Calculated results with some random noise added

## 2H-WSe2 (P63/mmc), vacancy-H pair (V_{Se}–H_{i})
approximate HSE06 results
ε(+/0) − Ev: 0.95 eV

## α-quartz SiO2 (P3221), B-Ga pair (B_{Si}–Ga_{Si})
approximate HSE06 results
ε(−/2−) − Ev: 3.82 eV

## HfSiO4 (I41/amd), P on Si's site next to Si on Hf's site
approximate HSE06 results
ε(0/−) − Ev: 4.9 eV

## baddeleyite-type HfO2, Ba-Cu pair (Ba_{Hf}–Cu_{i})
approximate HSE06 results
ε(0/−) − Ev: 3 eV

## InGaZnO4 (P2/m), Li-vacancy pair (Li_{Zn}–V_{Zn}), ordered alloy
approximate HSE06 results
ε(2−/3−) − Ev: 1.94 eV

## m-ZrO2, F-Ga pair (F_{O}–Ga_{Zr})
approximate HSE06 results
remark: the host may rearrange around F_O–Ga_Zr(+2)
ε(2+/+) − Ev: 0.31 eV

## wurtzite BeO, vacancy-vacancy pair (V_{Be}–V_{Be})
approximate HSE06 results
remark: v_Be–v_Be(+1) can rearrange into a lower defect; the host may rearrange around v_Be–v_Be(+1); v_Be–v_Be can rearrange into a lower defect
ε(+/0) − Ev: 1.14 eV

## diamond (C), Al-B pair (Al_{C}–B_{C})
approximate HSE06 results
ε(−/2−) − Ev: 4.2 eV